Learned estimates of DFT results for real and hypothetical materials.

## amorphous (Ga2O3)0.41(In2O3)0.299(HfO2)0.291
ML-r2SCAN+rVV10 results
remark: a learned potential made the glass
average coordination number of the cations: 5.24

## amorphous (TiO2)0.514(HfO2)0.369(Al2O3)0.117
ML-r2SCAN+rVV10 results
remark: a learned potential made the glass
average coordination number of the cations: 5.72